However they are worded, all statements below give machine-learned estimates of the named method's results, not calculations or measurements. Some random noise has been added.

Within the estimated r²SCAN+rVV10 approximation, the relaxed work of separation for Ag(111) on fluorite-type NiSi2(111) with a sheet density of 4.0e14 F atoms per cm² between them (remark: this method has passed no lab check, and failed one on pairs that react) takes the value 0.89 J/m2.
Using estimated DFT (r2SCAN), we find that the impurity-modified work of separation for CuAl2-type Ta2Si(112) covered first with 6.9 atoms of B per square nanometre and then with Au(111) (remark: not checked against measurements) is 2.3 J/m2.
According to estimated r²SCAN+rVV10, the relaxed work of separation (cost per unit area of detaching the film, with the impurity on the more favourable face) for TaN(11-20) (ε-TaN type) covered first with 9.6 Zr atoms per square nanometre and then with Ru(0001) (remark: this method has passed no lab check, and failed one on pairs that react) equals about 4.06 J/m2.
The estimated DFT (r2SCAN) result for the relaxed adhesion energy (work per area to split the interface, minimized over which surface keeps the impurity) of Cr(110) bonded to A-type sesquioxide-type La2O3(0001) with 12.2 atoms/nm² of Cl in between (remark: not checked against measurements) is 0.7 J/m2.
The estimated DFT (r2SCAN) prediction for the work of separation after relaxation of the Cu(001)/N-ended TaN(0001) (tungsten carbide type) interface with 6.7 Cl atoms per square nanometre (remark: not checked against measurements) is 0.1 J/m2.
The estimated DFT (r2SCAN) prediction for the relaxed work of adhesion of a film of Mo(110) on orthorhombic perovskite-type LaScO3(100) with C at 0.75 monolayer coverage at the interface (remark: not checked against measurements) is 0.7 J/m2.
Within the estimated r²SCAN+rVV10 approximation, the separation energy per unit area (after relaxation, impurity kept on the side that minimizes the energy) for the interface between Pd(001) and rutile-type RuO2(101) containing 12.3 atoms of C per square nanometre (remark: this method has passed no lab check, and failed one on pairs that react) takes the value about 2.18 J/m2.
Note on an overlayer of Ni(111) on bismite-type Bi2O3(-101) with B at 3.3 atoms per nm² at the buried interface (remark: this method failed a lab check: a work of adhesion's change between two substrates): separation energy per unit area (after relaxation, impurity kept on the side that minimizes the energy) with estimated r²SCAN+rVV10 is about 2.18 J/m2.
[estimated DFT (r2SCAN)] The relaxed separation energy per unit area for the Sn(100)/rock salt-type VC(001) interface after the addition of 5.2e14 Cl atoms per square centimetre (remark: not checked against measurements) is 0.21 J/m2.
The separation energy per unit area (after relaxation, impurity kept on the side that minimizes the energy) that estimated r²SCAN+rVV10 assigns to Zr(0001) on rhombohedral trifluoride-type AlF3(11-20) with S at a dose of 2.9e14 cm^-2 trapped beneath the film (remark: this method failed a lab check: a work of adhesion's change between two substrates) is 1.0 J/m2.
The estimated r²SCAN+rVV10 data give the relaxed adhesion energy (work per area to split the interface, minimized over which surface keeps the impurity) for the Cu(001)/ζ-Fe2N-type V2C(111) stack with B impurities at 6.7e14 cm⁻² between the layers (remark: this method has passed no lab check, and failed one on pairs that react) as 3.7 J/m2.
For the relaxed adhesion energy (work per area to split the interface, minimized over which surface keeps the impurity) for TiAl(101) on β-YF3-type YF3(010) with H at a dose of 1.3e15 cm^-2 between them (remark: not checked against measurements), the estimated DFT (r2SCAN) value is about 0.1 J/m2.
Estimated DFT (r2SCAN) puts the interfacial work of separation (both surfaces relaxed, impurity retained by the one that binds it more strongly) for Pt(001) on rutile-type IrO2(110) with Cl at a coverage of 0.62 ML trapped beneath the film (remark: not checked against measurements) at about 0.3 J/m2.
Note on the Cr(110)/rock salt-type VN(110) interface with 1.1e15 atoms/cm² of Mn (remark: not checked against measurements): work of separation with estimated DFT (r2SCAN) is about 4.5 J/m2.
Note that the estimated r²SCAN+rVV10 work of adhesion (energy per area to part the interface into relaxed surfaces, leaving the impurity where the energy is lower) for rock salt-type TiN(110) covered first with N at a dose of 1.3e15 cm^-2 and then with W(110) (remark: this method has passed no lab check, and failed one on pairs that react) is 2.6 J/m2.
Using estimated DFT (r2SCAN), we find that the relaxed separation energy per unit area for Al3Sc(111) bonded to Ti-ended aluminium diboride-type TiB2(0001) with 0.62 ML of Cl in between (remark: not checked against measurements) is 0.22 J/m2.
Checked the estimated DFT (r2SCAN) work of separation (relaxed, with the impurity staying on whichever surface gives the lower energy) for an interface holding an amount of Zr equivalent to 0.89 ML between Pt(001) and Hf-ended orthorhombic perovskite-type SrHfO3(010) (remark: not checked against measurements) and got 1.7 J/m2.
At the estimated r²SCAN+rVV10 level, the relaxed work of separation (impurity left on the energetically preferred surface) for the Cu(111)/Ti-ended 211 MAX-type Ti2SC(0001) boundary decorated with C at an areal density of 12.9 nm^-2 (remark: this method has passed no lab check, and failed one on pairs that react) is 1.92 J/m2.
